Surrogate-model predictions

Task: estimate the estimated r2SCAN+rVV10 result for monoclinic CuAl(001) on a cubic silver chloride (100) substrate (remark: this method failed a lab check: work of separation).
Answer: interfacial work of separation 1.54 J m-2

Task: estimate the estimated r2SCAN+rVV10 result for ruthenium aluminide (110) deposited on zinc tungstate (010) (remark: this method failed a lab check: a work of adhesion's change between two substrates).
Answer: interfacial work of separation 1.19 J m-2

Task: estimate the estimated r2SCAN+rVV10 result for Fm-3m Rb2Se(110) on Fm-3m LiBr(100).
Answer: interfacial work of separation 0.37 J m-2

Task: estimate the estimated r2SCAN+rVV10 result for cubic lanthanum tristannide (110) on a cubic iridium(111) substrate.
Answer: interfacial work of separation 2.99 J m-2

Task: estimate the estimated r2SCAN+rVV10 result for hexagonal cadmium(10-11) on a tetragonal niobium phosphide (101) substrate.
Answer: interfacial work of separation 1.88 J m-2

Q: What does estimated r2SCAN+rVV10 give for fcc aluminum(100) on a cubic potassium selenide (110) substrate (remark: this method failed a lab check: work of separation)?
A: The interfacial work of separation is 0.56 J m-2.

Task: estimate the estimated r2SCAN+rVV10 result for P-6m2 NbN(10-10) on Pm-3m VRh3(111).
Answer: interfacial work of separation 2.86 J m-2

Task: estimate the estimated r2SCAN+rVV10 result for δ-Ni2Si(100) on a scheelite calcium tungstate (112) substrate (remark: this method failed a lab check: work of separation).
Answer: interfacial work of separation 1.08 J m-2

Q: What does estimated r2SCAN+rVV10 give for hexagonal samarium(0001) on an orthorhombic AuSn4(001) substrate?
A: The interfacial work of separation is 2.41 J m-2.

Q: What does estimated r2SCAN+rVV10 give for tetragonal Pd4Se(110) on a cubic scandium monosulfide (100) substrate?
A: The interfacial work of separation is 2.69 J m-2.

Task: estimate the estimated r2SCAN+rVV10 result for rhombohedral strontium nitride iodide (0001) on a tetragonal calcium hydride iodide (001) substrate.
Answer: interfacial work of separation 0.15 J m-2

Q: What does estimated r2SCAN+rVV10 give for hexagonal boron nitride (0001) on a chalcopyrite silver aluminum telluride (110) substrate?
A: The interfacial work of separation is 0.22 J m-2.

Q: What does estimated r2SCAN+rVV10 give for Fm-3m Rh(111) on I4/mmm Gd2BiO2(101)?
A: The interfacial work of separation is 2.27 J m-2.

Task: estimate the estimated r2SCAN+rVV10 result for orthorhombic copper monotelluride (001) on a trigonal Sm2O2Se(01-11) substrate (remark: this method failed a lab check: work of separation).
Answer: interfacial work of separation 0.24 J m-2

Q: What does estimated r2SCAN+rVV10 give for lanthanum(111) deposited on magnesium fluoride (110) (remark: this method failed a lab check: a work of adhesion's change between two substrates)?
A: The interfacial work of separation is 0.77 J m-2.

Q: What does estimated r2SCAN+rVV10 give for monoclinic Pd5B2(100) on a hexagonal hafnium(0001) substrate?
A: The interfacial work of separation is 4.52 J m-2.

Q: What does estimated r2SCAN+rVV10 give for ruthenium(0001) deposited on strontium molybdate (112) (remark: this method failed a lab check: a work of adhesion's change between two substrates)?
A: The interfacial work of separation is 1.02 J m-2.

Q: What does estimated r2SCAN+rVV10 give for tetragonal Zr5Te4(100) on an α-Ti2Se(010) substrate?
A: The interfacial work of separation is 1.16 J m-2.

Q: What does estimated r2SCAN+rVV10 give for monoclinic scandium tantalate (010) on a rhombohedral barium hexafluoronickelate(IV) (10-10) substrate?
A: The interfacial work of separation is 0.72 J m-2.

Q: What does estimated r2SCAN+rVV10 give for orthorhombic Pd3S(001) on an orthorhombic Gd3GaO6(110) substrate (remark: this method failed a lab check: work of separation)?
A: The interfacial work of separation is 1.28 J m-2.

Q: What does estimated r2SCAN+rVV10 give for bcc vanadium(100) on a hexagonal aluminum diboride (0001) substrate?
A: The interfacial work of separation is 5.05 J m-2.

Q: What does estimated r2SCAN+rVV10 give for rhombohedral LiRhO2(0001) on a cubic silicon(110) substrate?
A: The interfacial work of separation is 0.97 J m-2.

Q: What does estimated r2SCAN+rVV10 give for δ-Ni2Si(100) on a PuBr3-type dysprosium chloride (021) substrate (remark: this method failed a lab check: work of separation)?
A: The interfacial work of separation is 0.86 J m-2.

Task: estimate the estimated r2SCAN+rVV10 result for hexagonal beryllium(0001) on an AlB2-type ytterbium disilicide (10-11) substrate.
Answer: interfacial work of separation 1.93 J m-2

Q: What does estimated r2SCAN+rVV10 give for gallium(010) deposited on ditungsten carbide (101) (remark: this method has passed no lab check, and failed one on pairs that react)?
A: The interfacial work of separation is 3.07 J m-2.

Task: estimate the estimated r2SCAN+rVV10 result for orthorhombic dimolybdenum carbide (010) on a cubic iridium(111) substrate.
Answer: interfacial work of separation 5.35 J m-2

Task: estimate the estimated r2SCAN+rVV10 result for trigonal zirconium ditelluride (0001) on a hexagonal silicon nitride (0001) substrate (remark: this method failed a lab check: work of separation).
Answer: interfacial work of separation 0.48 J m-2

Q: What does estimated r2SCAN+rVV10 give for P-4m2 AlInP2(100) [zincblende (110)] on I-4 ZnIn2Se4(100)?
A: The interfacial work of separation is 0.65 J m-2.

Q: What does estimated r2SCAN+rVV10 give for strontium(001) deposited on lanthanum aluminate (11−20) (remark: this method failed a lab check: a work of adhesion's change between two substrates)?
A: The interfacial work of separation is 0.92 J m-2.

Task: estimate the estimated r2SCAN+rVV10 result for R-3m RbHoSe2(11-20) on R-3m KYS2(0001).
Answer: interfacial work of separation 0.33 J m-2

Task: estimate the estimated r2SCAN+rVV10 result for K(110) on ZrO2(210) (polar orthorhombic hafnia structure) (remark: this method failed a lab check: a work of adhesion's change between two substrates).
Answer: interfacial work of separation 0.77 J m-2

Q: What does estimated r2SCAN+rVV10 give for cubic AuZn(111) on a hexagonal boron nitride (0001) substrate (remark: this method failed a lab check: work of separation)?
A: The interfacial work of separation is 0.45 J m-2.